Estimated by a model fitted to DFT

Calculations on Pnma TiB(001)/Pm-3m NdCd(100) with estimated r²SCAN+rVV10 yield a work of separation per unit area of 3.19 J/m2. With estimated r²SCAN+rVV10, we obtain for I41md NbAs(001)/R-3 CrI3(0001) (remark: this method failed a lab check: work of separation) a work of separation per unit area of 1.57 J/m2. With estimated r²SCAN+rVV10, we obtain for Pm-3m RuAl(111)/C2/m TaSb2(10-1) a work of separation per unit area of 3.43 J/m2. With estimated r²SCAN+rVV10, we obtain for Al-terminated 211 MAX-structured Nb2AlC(0001) with a Re(0001) overlayer (remark: this method has passed no lab check, and failed one on pairs that react) an interface separation energy of 4.44 J/m2. With estimated r²SCAN+rVV10, we obtain for P63/mmc V2AlC(0001)/Cmcm CaPtO3(110) (remark: this method failed a lab check: work of separation) a work of separation per unit area of 5.64 J/m2. Calculations on Mg-terminated cubic perovskite-structured KMgF3(001) with a Sb(0001) overlayer with estimated r²SCAN+rVV10 (remark: this method failed a lab check: a work of adhesion's change between two substrates) yield an interface separation energy of 0.22 J/m2. With estimated r²SCAN+rVV10, we obtain for P6/mmm ScB2(0001) on P-3m1 PtTe2(0001) a work of separation per unit area of 2.02 J/m2. With estimated r²SCAN+rVV10, we obtain for Fm-3m Co2MnSn(100)/P4/mmm CoPt(001) a work of separation per unit area of 4.55 J/m2.